Within ML-r2SCAN meta-GGA, ordered Sr₂.₅Ca₀.₅Zn₂ [P4/mmm] is found to have an ε″ (interband, 1.5 eV) of 11.

Within ML-r2SCAN meta-GGA, Ag9 Al1 Pd7 Sn1 Zr28 [I422] is found to have an ε″ (interband, 1.5 eV) of 29.